Predictions of a model fitted to DFT

ML-r²SCAN+U on a learned potential's paths gives V(Ca) migration in CaRh2O4 in I4_1md, no. 109 (ion charge: 2, path: the easiest) a migration energy ΔE_m of 0.73 eV. ML-r2SCAN predicts that SrLaMg2Ni in P4/mmm, no. 123 has a bulk modulus B of 38.2 GPa.